Machine-learning estimates, not calculations

We ran ML-r2SCAN+rVV10 on Fm-3m Pd (100)/I-4 Cu2ZnSnS4 (001) (remark: this method failed a lab check: work of separation) and found that its work of separation is 1.89 J/m².
We ran ML-r2SCAN+rVV10 on C2/m SrBi2O4(100) on Fddd Sc2Te3(001) and found that its work of separation is 0.69 J/m².
When Fddd TiGe2 (001)/P63/mmc Ti2GaC (0001) is calculated with ML-r2SCAN+rVV10, the work of separation is 4.13 J/m².
We ran ML-r2SCAN+rVV10 on Fm-3m PbSe(110) on F-43m TmNiSb(110) and found that its work of separation is 1.9 J/m².
When the Pb-terminated PbTiO3 (100)–Li (110) interface is calculated with ML-r2SCAN+rVV10 (remark: this method failed a lab check: a work of adhesion's change between two substrates), the work of separation is 1 J/m².
We ran ML-r2SCAN+rVV10 on Pbca ZnAs(100) on Pnma MoO3(100) and found that its work of separation is 0.46 J/m².
When P42/mnm V8N(100) on P4/nmm CaHCl(001) is calculated with ML-r2SCAN+rVV10 (remark: this method failed a lab check: work of separation), the work of separation is 0.62 J/m².
When Fm-3m Au (110)/Fd-3m CoAl2O4 (100) is calculated with ML-r2SCAN+rVV10 (remark: this method failed a lab check: work of separation), the work of separation is 1.24 J/m².
We ran ML-r2SCAN+rVV10 on I41md TaAs(101) on R-3m KTbS2(0001) (remark: this method failed a lab check: work of separation) and found that its work of separation is 0.35 J/m².
We ran ML-r2SCAN+rVV10 on the SrVO3 (110)–Cu (111) interface (remark: this method has passed no lab check, and failed one on pairs that react) and found that its work of separation is 1.09 J/m².
We ran ML-r2SCAN+rVV10 on I4/mmm SrGa4 (112)/Pm-3m TbMg (100) and found that its work of separation is 2.25 J/m².
When P42/mnm MgF2(101) on Pnma LaCrO3(110) is calculated with ML-r2SCAN+rVV10, the work of separation is 1.33 J/m².